{"compound": "tetragonal OPSbSr4", "space_group": "No. 107", "method": "ML-DFT (r2SCAN)", "electronic polarisability [Å³ per formula unit]": 31}
{"compound": "monoclinic Nd2O6SnZn", "space_group": "No. 14", "method": "ML-DFT (r2SCAN)", "electronic polarisability [Å³ per formula unit]": 16}
{"compound": "Li2VPbF10", "space_group": "P1", "method": "ML-hybrid DFT (HSE06)", "electronic polarisability [Å³ per formula unit]": 13}
{"compound": "rhombohedral BaCF6", "space_group": "No. 166", "method": "ML-hybrid DFT (HSE06)", "electronic polarisability [Å³ per formula unit]": 6.3}
{"compound": "cubic Cr4S8Si", "space_group": "No. 216", "method": "ML-r2SCAN and PBEsol+U", "electronic polarisability [Å³ per formula unit]": 43}
{"compound": "SrGa2Si2O8", "space_group": "C2/c", "method": "ML-hybrid DFT (HSE06)", "electronic polarisability [Å³ per formula unit]": 15}
{"compound": "monoclinic Al2CaF13Ni2", "space_group": "No. 12", "method": "ML-hybrid DFT (HSE06)", "electronic polarisability [Å³ per formula unit]": 17}
{"compound": "monoclinic La8S15Se5Zr4", "space_group": "No. 4", "method": "ML-hybrid DFT (HSE06)", "electronic polarisability [Å³ per formula unit]": 85}
{"compound": "tetragonal Ca26O54Pb", "space_group": "No. 139", "method": "ML-DFT (r2SCAN)", "electronic polarisability [Å³ per formula unit]": 53}
{"compound": "monoclinic As2S5", "space_group": "No. 12", "method": "ML-r2SCAN and r2SCAN+rVV10", "electronic polarisability [Å³ per formula unit]": 29}
{"compound": "Co3Sb4O6F6", "space_group": "R3", "method": "ML-hybrid DFT (HSE06)", "electronic polarisability [Å³ per formula unit]": 28}
{"compound": "Nb6CdCu2Si4O26", "space_group": "P21", "method": "ML-hybrid DFT (HSE06)", "electronic polarisability [Å³ per formula unit]": 48}
{"compound": "NiSe2O5", "space_group": "Pbcn", "method": "ML-r2SCAN+U and HSE06", "electronic polarisability [Å³ per formula unit]": 12}
{"compound": "LiSr4Sb3O12", "space_group": "Im-3m", "method": "ML-hybrid DFT (HSE06)", "electronic polarisability [Å³ per formula unit]": 30}
{"compound": "tetragonal Al2Fe2HfRh2Ti", "space_group": "No. 115", "method": "ML-hybrid DFT (HSE06)", "electronic polarisability [Å³ per formula unit]": 19}
{"compound": "orthorhombic Li2S2SiTe", "space_group": "No. 36", "method": "ML-r2SCAN and r2SCAN+rVV10", "electronic polarisability [Å³ per formula unit]": 18}
{"compound": "tetragonal GaNb2Pd2Sb", "space_group": "No. 122", "method": "ML-DFT (r2SCAN)", "electronic polarisability [Å³ per formula unit]": 24}
{"compound": "MgGaCrO4", "space_group": "Imma", "method": "ML-r2SCAN+U and HSE06", "electronic polarisability [Å³ per formula unit]": 8}
{"compound": "monoclinic Ni3O8Zn2", "space_group": "No. 12", "method": "ML-hybrid DFT (HSE06)", "electronic polarisability [Å³ per formula unit]": 21}
{"compound": "monoclinic CrCuO8W2", "space_group": "No. 13", "method": "ML-r2SCAN+U and HSE06", "electronic polarisability [Å³ per formula unit]": 21}
{"compound": "triclinic Br2I4In2NaS9", "space_group": "No. 2", "method": "ML-r2SCAN and r2SCAN+rVV10", "electronic polarisability [Å³ per formula unit]": 81}
{"compound": "InCrTeO6", "space_group": "P-31c", "method": "ML-hybrid DFT (HSE06)", "electronic polarisability [Å³ per formula unit]": 13}
{"compound": "monoclinic Au2CaCr4O16", "space_group": "No. 12", "method": "ML-DFT (r2SCAN)", "electronic polarisability [Å³ per formula unit]": 42}
{"compound": "tetragonal CrCuInO4", "space_group": "No. 91", "method": "ML-hybrid DFT (HSE06)", "electronic polarisability [Å³ per formula unit]": 11}